Cu2AlBSe4 in #82 by ML-r²SCAN => estimated band gap 1.88 eV